Formula  Space group  Theory  Enthalpy of formation [eV/atom]
HgV₂O₆  P2₁/c  ML-r²SCAN  -2.0
RbK₂GdTa₂O₈  P-3m1  ML-r²SCAN  -2.9